monolayer Bi2Se3 on Cu(110) | ML-r2SCAN+rVV10 with HSE06 band edges (remark: this method failed a lab check) | φBn -0.81 eV
Be(0001)/rock salt-type LiCl(110) | ML-r2SCAN+rVV10 with HSE06 band edges | φBn 4.82 eV
Pt(110) (Fm-3m) on a WO3(100) (Pnma) substrate | ML-r2SCAN+rVV10 (remark: this method failed a lab check) | interface separation energy 0.75 J m-2
amorphous Si83Sr17 oxynitride with 76% N | ML-DFT-r2SCAN (remark: a learned potential made the glass) | ε(0) 9.3